{"compound": "GdB₂ on AlGaN₂(000-1)", "method": "ML-r2SCAN with HSE06 band edges", "remark": "this method failed a lab check; 4f levels left out", "electron Schottky barrier [eV]": 0.8}